Machine-learning estimates, not calculations

We ran surrogate HSE06 hybrid DFT on the Fe–Ca complex (Fe_{Ga}–Ca_{In}) in monoclinic InGaZnO4 (#10) (alloy in an ordered configuration) (remark: shallow levels aren't counted) and found that its E_CBM - E(0/-) is 2.19 eV. When the Mn–Se complex (Mn_{i}–Se_{S}) in sphalerite (ZnS) is calculated with ML-HSE06 hybrid DFT (remark: shallow levels aren't counted), the E_CBM - E(0/-) is 0.14 eV. We ran ML-estimated HSE06 hybrid DFT on the Li–Nb complex (Li_{i}–Nb_{Hf}) in orthorhombic HfO2 (#29) (remark: shallow levels aren't counted) and found that its E_CBM - E(2-/3-) is 0.59 eV. When F on O's site next to interstitial Fe in β-Ga2O3 (C2/m) is calculated with ML-estimated HSE06 hybrid DFT (remark: shallow levels aren't counted), the E_CBM - E(3+/2+) is 2.5 eV. We ran ML-HSE06 hybrid DFT on the Zr–F complex (Zr_{i}–F_{O}) in monoclinic ordered Hf0.5Zr0.5O2 (#7) (alloy in an ordered configuration) (remark: shallow levels aren't counted) and found that its E_CBM - E(3+/+) is 1.4 eV. When the F–Cr complex (F_{i}–Cr_{i}) in diamond (C) is calculated with ML-predicted HSE06 hybrid DFT (remark: shallow levels aren't counted), the E_CBM - E(0/-) is 0.36 eV. We ran ML-HSE06 hybrid DFT on the Li–Hf complex (Li_{Si}–Hf_{Si}) in beta-Si3N4 (remark: shallow levels aren't counted) and found that its E_CBM - E(+/0) is 5.47 eV. When the N–Nb complex (N_{i}–Nb_{Zr}) in monoclinic ZrO2 is calculated with estimated HSE06 hybrid DFT (remark: shallow levels aren't counted), the E_CBM - E(2-/3-) is 0.28 eV. We ran ML-predicted HSE06 hybrid DFT on the F–K complex (F_{i}–K_{Si}) in 4H-SiC (#186) (remark: shallow levels aren't counted) and found that its E_CBM - E(2+/+) is 2.73 eV. When Cl on O's site next to Na on Sn's site in rutile SnO2 (P42/mnm) is calculated with ML-estimated HSE06 hybrid DFT (remark: shallow levels aren't counted), the E_CBM - E(0/-) is 1.69 eV. When the Be–Ge complex (Be_{i}–Ge_{Ga}) in GaAs is calculated with estimated HSE06 hybrid DFT (remark: shallow levels aren't counted), the E_CBM - E(3+/+) is 0.82 eV. When a vacancy of O next to interstitial F in wurtzite ZnO (P63mc) is calculated with ML-estimated HSE06 hybrid DFT (remark: shallow levels aren't counted), the E_CBM - E(+/-) is 0.24 eV. When the Sn–B complex (Sn_{B}–B_{N}) in h-BN (#194) is calculated with surrogate HSE06 hybrid DFT (remark: shallow levels aren't counted), the E_CBM - E(-/3-) is 0.1 eV. When the N–Cl complex (N_{i}–Cl_{N}) in GaN is calculated with estimated HSE06 hybrid DFT (remark: shallow levels aren't counted), the E_CBM - E(3+/+) is 2.94 eV. We ran estimated HSE06 hybrid DFT on the Cu–B complex (Cu_{In}–B_{In}) in InP (remark: shallow levels aren't counted) and found that its E_CBM - E(-/2-) is 0.77 eV. When the Cu–Al complex (Cu_{i}–Al_{Zn}) in ZnSe is calculated with ML-estimated HSE06 hybrid DFT (remark: shallow levels aren't counted), the E_CBM - E(2+/0) is 0.61 eV.